Learned estimates of DFT results.

| Formula | Symmetry | Functional | Formation energy [eV per atom] |
|---|---|---|---|
| rhombohedral HfHo$_3$Ba$_9$N$_{10}$ | R3m | ML-r2SCAN+rVV10 | -1.15 |